Estimated by a model fitted to DFT

Formula & Symmetry & Case & Theory & Remark & Result \\
\hline
BN & F-43m & Cu migration by the interstitial mechanism, zinc-blende, charge +2 & estimated r2SCAN & - & migration barrier 1.05 eV \\
α-quartz SiO2 & - & complex of one Cu atom in place of a host Si atom and the Cd-on-Si substitution at nearest-neighbour separation & ML-estimated HSE06 & shallow levels aren't counted & transition level for -1/-2 relative to the VBM 2.74 eV \\
monoclinic HfO2 & - & C occupying one Hf site adjacent to a single Cu atom replacing Hf & ML-predicted HSE06 & shallow levels aren't counted & energy of the -1/-2 transition below the conduction band bottom 3.59 eV \\
ZrO2 & P42/nmc & migration of interstitial Zn, tetragonal, charge 0 & ML-HSE06 & - & long-range migration barrier 0.92 eV \\
4H-SiC & - & Mg_Si-Be_i complex & estimated HSE06 & - & binding energy (positive if they attract) (between neutral defects) 5.38 eV \\
rutile TiO2 & - & 1NN complex of substitutional Fe on the Ti site with La substituting for Ti & ML-predicted HSE06 & - & binding energy (positive if they attract) (Fe_Ti(+1) + La_Ti(-1) → Fe_Ti–La_Ti(0)) 0.29 eV \\
zinc-blende ZnTe & - & P atom at an interstitial site with charge -1 & ML-r2SCAN & - & migration barrier 0.65 eV \\
2H-MoS2 & P63/mmc & nearest-neighbour configuration of the B-on-Mo substitution and the Cu_i defect & surrogate HSE06 & - & binding energy (positive if they attract) (Fermi level at the conduction band's bottom) 1.74 eV \\
diamond cubic Si & Fd-3m & C interstitial defect next to a vanadium interstitial defect & ML-estimated DFT-HSE06 & - & binding energy Eb (C_i′ + vanadium_i^× -> (C_i-vanadium_i)′, isolated defects minus complex) 2.24 eV \\
orthorhombic Si2N2O & - & nearest-neighbour configuration of substitutional F on the N site and Ni at an interstitial site & ML-HSE06 & shallow levels aren't counted & ε(+2/0) above the valence band maximum 2.7 eV \\
B4 ZnO & - & complex of O in place of one Zn atom and an extra, interstitial Ni atom & estimated HSE06 & shallow levels aren't counted & transition level below conduction band (+1/0) 1.4 eV \\
θ-Al2O3 & C2/m & Mg in place of one Al atom paired with Zn at an Al site & estimated HSE06 & - & binding energy evaluated at the conduction band's bottom -0.53 eV \\
rock-salt MgO & - & Ge atom at an interstitial site [+4] & ML-predicted HSE06 & - & migration barrier 2.39 eV \\
wurtzite AlN & - & gallium at an aluminum site beside arsenic on the nitrogen site & ML-estimated HSE06 & - & charge-neutral pair binding energy 0.14 eV \\
hexagonal GaN & - & Fe substituting for Ga beside Cl on the N site & ML-predicted HSE06 & - & energy lowering upon pairing, Cl_N(+2) + Fe_Ga(-1) → Cl_N–Fe_Ga(+1) 1.66 eV \\
α-SnO & P4/nmm & interstitial Li next to interstitial N & ML-HSE06 & - & binding energy (positive if they attract) (Fermi level at the valence band's top) 0.17 eV \\